Machine-learning estimates, not calculations

ML-predicted HSE06 predicts that an In dopant on a Hf site paired with an O self-interstitial (In(Hf)–O(i)) in monoclinic HfO2 [#14] has a complex binding energy for Fermi level at the host's own trapped hole's level (positive = bound) of 0.45 eV. ML-estimated HSE06 predicts that a Mn dopant on a Si site paired with a Sc dopant on a Si site (MnSi–ScSi) in 4H-SiC has a complex binding energy for (Mn(Si)-Sc(Si))[-1] formed from Mn(Si)[0] + Sc(Si)[-1] (positive = bound) of 0.16 eV.